La5Hf4O15 in P21/c, monoclinic was studied in ML-r²SCAN+U, where its mean electron effective mass equals 5.0 electron masses.
Within ML-r²SCAN, HfTi3CN3 in Pm-3m, cubic is found to have a shear modulus of 200 GPa.
Within an ML model of the study of adsorption in HSE06 (starting from r²SCAN's structures), the (221) IrAgGa4 surface in Cmmm, orthorhombic is found to have an adsorption energy of OH by HSE06 of -0.42 eV.
TaCl4F in P-1, triclinic was studied in ML-r²SCAN+rVV10, where its mean electron effective mass equals 5.6 electron masses.
CaYMgSc7Rh6 in C2/m was studied in ML-r²SCAN, where its shear modulus equals 32.2 GPa.
Within ML-r²SCAN+rVV10, C15H18O3S2 in Cc, monoclinic is found to have a mean electron effective mass of 7.6 electron masses.
Within ML-r²SCAN+rVV10 with HSE06 band edges, Be_Al in Al2SiTe in I-42d, tetragonal (growth conditions most conducive to defect formation) (remark: further charges may be stable) is found to have a formation energy with Fermi level in mid gap of 0.96 eV.
Within ML-r²SCAN, Cs5Ge2TeS6 in C2/m is found to have a mean electron effective mass of 3.6 electron masses.
Within ML-r²SCAN with HSE06 band edges, Zn_In in LaInO3 in Pnma, orthorhombic (remark: further charges may be stable) is found to have a transition level above valence band (0/-1) of 0.88 eV.
a film of Au3Cu on Si (110), with Y segregated at the interface was studied in ML-r²SCAN, where its interface energy equals 0.02 J/m².
a film of Ti3Cu4 on AlP (110) was studied in ML-r²SCAN with HSE06 band edges (remark: this method failed a lab check), where its electron barrier equals 0.53 eV.
Within ML-r²SCAN, the crystalline MoRe–HfO2 interface, interfacial oxygen 4.5 nm⁻² (remark: a learned potential made the glass) is found to have a unrelaxed work of separation of 2.87 J/m².